* a-SiO₂/(Ra,Al)Ox/a-HfO₂ (Ra:Al = 75:25 in the interlayer): ML-r2SCAN (remark: a learned potential made the glass; this method failed a lab check; the HfO2 is largely crystalline) threshold-voltage change (ΔVTH) -0.882 V
* a-SiO₂/(Pr,Y)Ox/a-HfO₂ (Pr:Y = 50:50 in the interlayer): ML-r2SCAN (remark: a learned potential made the glass; this method failed a lab check; the HfO2 is largely crystalline) threshold-voltage change (ΔVTH) -0.525 V
* a-SiO₂/(Lu,Th)Ox/a-HfO₂ (Lu:Th = 50:50 in the interlayer): ML-r2SCAN (remark: a learned potential made the glass; this method failed a lab check; the HfO2 is largely crystalline) threshold-voltage change (ΔVTH) -0.285 V
* a-SiO₂/(Mo,Sc)Ox/a-HfO₂ (Mo:Sc = 50:50 in the interlayer): ML-r2SCAN (remark: a learned potential made the glass; this method failed a lab check; the HfO2 is largely crystalline) threshold-voltage change (ΔVTH) -0.162 V
* a-SiO₂/(Po,Tb)Ox/a-HfO₂ (Po:Tb = 75:25 in the interlayer): ML-r2SCAN (remark: a learned potential made the glass; this method failed a lab check; the HfO2 is largely crystalline) threshold-voltage change (ΔVTH) -0.786 V
* a-SiO₂/(Na,In)Ox/a-HfO₂ (Na:In = 75:25 in the interlayer): ML-r2SCAN (remark: a learned potential made the glass; this method failed a lab check; the HfO2 is largely crystalline) threshold-voltage change (ΔVTH) -1.331 V
* a-SiO₂/(Dy,Zr)Ox/a-HfO₂ (Dy:Zr = 75:25 in the interlayer): ML-r2SCAN (remark: a learned potential made the glass; this method failed a lab check; the HfO2 is largely crystalline) threshold-voltage change (ΔVTH) -0.311 V
* a-SiO₂/(P,Nb)Ox/a-HfO₂ (P:Nb = 75:25 in the interlayer): ML-r2SCAN (remark: a learned potential made the glass; this method failed a lab check; the HfO2 is largely crystalline) threshold-voltage change (ΔVTH) -0.473 V
* a-SiO₂/(Pr,W)Ox/a-HfO₂ (Pr:W = 50:50 in the interlayer): ML-r2SCAN (remark: a learned potential made the glass; this method failed a lab check; the HfO2 is largely crystalline) threshold-voltage change (ΔVTH) -0.383 V
* a-SiO₂/(Mg,Te)Ox/a-HfO₂ (Mg:Te = 75:25 in the interlayer): ML-r2SCAN (remark: a learned potential made the glass; this method failed a lab check; the HfO2 is largely crystalline) threshold-voltage change (ΔVTH) -0.400 V
* a-SiO₂/(Pb,B)Ox/a-HfO₂ (Pb:B = 75:25 in the interlayer): ML-r2SCAN (remark: a learned potential made the glass; this method failed a lab check; the HfO2 is largely crystalline) threshold-voltage change (ΔVTH) -0.856 V
* a-SiO₂/(Sn,Be)Ox/a-HfO₂ (Sn:Be = 75:25 in the interlayer): ML-r2SCAN (remark: a learned potential made the glass; this method failed a lab check; the HfO2 is largely crystalline) threshold-voltage change (ΔVTH) 0.003 V
* a-SiO₂/(Ba,Sm)Ox/a-HfO₂ (Ba:Sm = 50:50 in the interlayer): ML-r2SCAN (remark: a learned potential made the glass; this method failed a lab check; the HfO2 is largely crystalline) threshold-voltage change (ΔVTH) -1.003 V
* a-SiO₂/(Po,Nd)Ox/a-HfO₂ (Po:Nd = 75:25 in the interlayer): ML-r2SCAN (remark: a learned potential made the glass; this method failed a lab check; the HfO2 is largely crystalline) threshold-voltage change (ΔVTH) -0.797 V
* amorphous SiO2/HfO2 with an oxide layer of Ta, at 10.9×10¹⁴ cations/cm²: ML-r2SCAN (remark: a learned potential made the glass; this method failed a lab check; the HfO2 is largely crystalline) threshold-voltage change (ΔVTH) -0.220 V
* amorphous SiO2/HfO2 with an oxide layer of 50% Ag and 50% Li, at 3.6×10¹⁴ cations/cm²: ML-r2SCAN (remark: a learned potential made the glass; this method failed a lab check; the HfO2 is largely crystalline) threshold-voltage change (ΔVTH) -1.018 V
* a-SiO₂/(Ce,Sr)Ox/a-HfO₂ (Ce:Sr = 50:50 in the interlayer): ML-r2SCAN (remark: a learned potential made the glass; this method failed a lab check; the HfO2 is largely crystalline) threshold-voltage change (ΔVTH) -0.732 V
* a-SiO₂/(Lu,Al)Ox/a-HfO₂ (Lu:Al = 75:25 in the interlayer): ML-r2SCAN (remark: a learned potential made the glass; this method failed a lab check; the HfO2 is largely crystalline) threshold-voltage change (ΔVTH) -0.175 V
* a-SiO₂/(Ba,V)Ox/a-HfO₂ (Ba:V = 50:50 in the interlayer): ML-r2SCAN (remark: a learned potential made the glass; this method failed a lab check; the HfO2 is largely crystalline) threshold-voltage change (ΔVTH) -0.775 V
* amorphous SiO2/HfO2 with an oxide layer of 50% Tb and 50% Ce: ML-r2SCAN (remark: a learned potential made the glass; this method failed a lab check; the HfO2 is largely crystalline) threshold-voltage change (ΔVTH) -0.456 V
* a-SiO₂/(Al,Nd)Ox/a-HfO₂ (Al:Nd = 75:25 in the interlayer): ML-r2SCAN (remark: a learned potential made the glass; this method failed a lab check; the HfO2 is largely crystalline) threshold-voltage change (ΔVTH) -0.125 V
* amorphous SiO2/HfO2 with an oxide layer of 50% Ba and 50% W: ML-r2SCAN (remark: a learned potential made the glass; this method failed a lab check; the HfO2 is largely crystalline) threshold-voltage change (ΔVTH) -0.815 V
* a-SiO₂/(In,Y)Ox/a-HfO₂ (In:Y = 75:25 in the interlayer): ML-r2SCAN (remark: a learned potential made the glass; this method failed a lab check; the HfO2 is largely crystalline) threshold-voltage change (ΔVTH) -0.210 V
* amorphous SiO2/HfO2 with an oxide layer of 75% Al and 25% La: ML-r2SCAN (remark: a learned potential made the glass; this method failed a lab check; the HfO2 is largely crystalline) threshold-voltage change (ΔVTH) -0.162 V
* amorphous SiO2/HfO2 with an oxide layer of 50% Sm and 50% Ba: ML-r2SCAN (remark: a learned potential made the glass; this method failed a lab check; the HfO2 is largely crystalline) threshold-voltage change (ΔVTH) -1.003 V
* a-SiO₂/(Ca,B)Ox/a-HfO₂ (Ca:B = 75:25 in the interlayer): ML-r2SCAN (remark: a learned potential made the glass; this method failed a lab check; the HfO2 is largely crystalline) threshold-voltage change (ΔVTH) -0.719 V
* amorphous SiO2/HfO2 with an oxide layer of 50% B and 50% Sn: ML-r2SCAN (remark: a learned potential made the glass; this method failed a lab check; the HfO2 is largely crystalline) threshold-voltage change (ΔVTH) -0.084 V
* amorphous SiO₂/HfO₂ with a dipole layer of Th oxide (10.9×10¹⁴ cations/cm²): ML-r2SCAN (remark: a learned potential made the glass; this method failed a lab check; the HfO2 is largely crystalline) threshold-voltage change (ΔVTH) -0.413 V
* amorphous SiO2/HfO2 with an oxide layer of 75% V and 25% Ag: ML-r2SCAN (remark: a learned potential made the glass; this method failed a lab check; the HfO2 is largely crystalline) threshold-voltage change (ΔVTH) -0.425 V
* a-SiO₂/(Pm,Rb)Ox/a-HfO₂ (Pm:Rb = 75:25 in the interlayer): ML-r2SCAN (remark: a learned potential made the glass; this method failed a lab check; the HfO2 is largely crystalline) threshold-voltage change (ΔVTH) -0.931 V
* amorphous SiO2/HfO2 with an oxide layer of 75% Tl and 25% V: ML-r2SCAN (remark: a learned potential made the glass; this method failed a lab check; the HfO2 is largely crystalline) threshold-voltage change (ΔVTH) -1.002 V
* a-SiO₂/(Na,Nb)Ox/a-HfO₂ (Na:Nb = 50:50 in the interlayer): ML-r2SCAN (remark: a learned potential made the glass; this method failed a lab check; the HfO2 is largely crystalline) threshold-voltage change (ΔVTH) -1.029 V